Machine-learning estimates, not calculations

ML-predicted HSE06 gives substitutional N on the C sublattice paired with Sn in place of one Si atom in 4H-SiC a pair binding energy at total charge -1 of 0.52 eV.
ML-predicted HSE06 gives the B_Hf substitutional defect with the N_i defect as its nearest neighbour in m-HfO2 (remark: shallow levels aren't counted) a +1/0 level relative to the VBM of 2.58 eV.
surrogate HSE06 predicts that a nearest-neighbor pair of a Cr_i interstitial and Sc substituting for Al in θ-Al2O3 has a binding energy (positive if they attract) (Sc_Al(0) + Cr_i(+1) → Sc_Al–Cr_i(+1)) of 0.19 eV.